According to ML-r2SCAN+rVV10, cubic Ir₄SnBi₁₂ (No. 204) has a plasma frequency ω_p of 2.54 eV. According to ML-DFT (r2SCAN), tetragonal Y₂RuGa₈ (No. 123) has a plasma frequency ω_p of 4.83 eV. According to ML-r2SCAN, from the Fermi surface, Ba4Zn2Hg3Bi3Sb (P21/m) has an average plasma frequency of 1.22 eV. At the ML-DFT (r2SCAN) level, TbTl (Pm-3m) shows a plasma frequency ω_p of 4.20 eV. According to ML-DFT (r2SCAN), hexagonal Y₃Fe₁₃B₂ (No. 191) has a plasma frequency ω_p of 2.88 eV. At the ML-DFT (r2SCAN) level, tetragonal La₂Rh₃PtGe₄ (No. 115) shows a plasma frequency ω_p of 3.89 eV. At the ML-DFT (r2SCAN) level, orthorhombic Zr₃V₃Ir₂ (No. 25) shows a plasma frequency ω_p of 2.55 eV. According to ML-r2SCAN, from the Fermi surface, tetragonal ScRh₂PtB (No. 123) has an average plasma frequency of 1.30 eV. At the ML-DFT (r2SCAN) level, trigonal Mn₂GaFe₂Si (No. 156) shows a plasma frequency ω_p of 3.06 eV. At the ML-DFT (r2SCAN) level, monoclinic LaPdZn₂In (No. 4) shows a plasma frequency ω_p of 3.98 eV. According to ML-DFT (r2SCAN), monoclinic Eu₂MgSc₃Zn₄Co₁₀ (No. 6) has a plasma frequency ω_p of 2.24 eV. At the ML-DFT (r2SCAN) level, monoclinic Sr₄AlNi₂Ir₃ (No. 15) shows a plasma frequency ω_p of 2.25 eV. At the ML-DFT (r2SCAN) level, orthorhombic Ti₃V (No. 63) shows a plasma frequency ω_p of 2.66 eV. According to ML-DFT (r2SCAN), La4Zr2CoGe9Pt12 (Cmmm) has a plasma frequency ω_p of 2.76 eV. According to ML-DFT (r2SCAN), TiRhPtIn (I-4m2) has a plasma frequency ω_p of 2.20 eV. At the ML-DFT (r2SCAN) level, tetragonal Ba₂PtAg (No. 123) shows a plasma frequency ω_p of 4.22 eV. According to ML-DFT (r2SCAN), tetragonal Rh₂Cu (No. 139) has a plasma frequency ω_p of 6.29 eV. According to ML-DFT (r2SCAN), Mn2TcPd3C3 (Cmcm) has a plasma frequency ω_p of 3.02 eV. At the ML-DFT (r2SCAN) level, Cr4Rh5Zn (Pca21) shows a plasma frequency ω_p of 2.73 eV. According to ML-DFT (r2SCAN), Sr2Au3Sn6 (P-62m) has a plasma frequency ω_p of 3.30 eV. According to ML-DFT (r2SCAN), monoclinic Cr₂Ni₆Co (No. 12) has a plasma frequency ω_p of 2.59 eV. At the ML-DFT (r2SCAN) level, Ba2Pd3In4Sn (P-4m2) shows a plasma frequency ω_p of 3.82 eV. According to ML-DFT (r2SCAN), rhombohedral Ti₂Co₃Pd₂ (No. 166) has a plasma frequency ω_p of 2.96 eV. According to ML-r2SCAN, from the Fermi surface, tetragonal CrGe₄ (No. 123) has an average plasma frequency of 4.72 eV. At the ML-DFT (r2SCAN) level, orthorhombic Y₆Hf₂Zn₅Au (No. 65) shows a plasma frequency ω_p of 2.36 eV. According to ML-DFT (r2SCAN), Mg2Ni2Mn3 (C2/m) has a plasma frequency ω_p of 2.98 eV. According to ML-DFT (r2SCAN), Sr4Pd3Al (Pmm2) has a plasma frequency ω_p of 3.09 eV. According to ML-DFT (r2SCAN), tetragonal ordered Mg₀.₈Zn₀.₂Rh (No. 123) has a plasma frequency ω_p of 6.59 eV. At the ML-DFT (r2SCAN) level, YMgAlAg6Au5 (C2/m) shows a plasma frequency ω_p of 5.19 eV. According to ML-DFT (r2SCAN), tetragonal Mg₆In₈Cu₉Sn (No. 119) has a plasma frequency ω_p of 6.03 eV. At the ML-DFT (r2SCAN) level, orthorhombic ZrCo₅Ga₆ (No. 71) shows a plasma frequency ω_p of 3.06 eV. According to ML-DFT (r2SCAN), triclinic Au₆AlGe (No. 2) has a plasma frequency ω_p of 5.60 eV.